## scandium nitride (100) [Fm-3m] grown on germanium(100) [Fd-3m], coincidence cell 2
ML-r2SCAN+rVV10 results
potential step due to the interface dipole: -1.13 eV

## tetragonal Gd2PdCu in P4/mmm, No. 123
ML-r2SCAN results
smallest principal value of unscreened ħω_p: 4.65 eV

## Na4SrCl6 in Cmcm
ML-HSE06 results
predicted minimum direct band gap with spin-orbit coupling: 6.58 eV

## orthorhombic ordered MgAl1.5Ga0.5 in Pmm2, No. 25
ML-r2SCAN results
optical reflectivity R at 550 nm: 82.6 %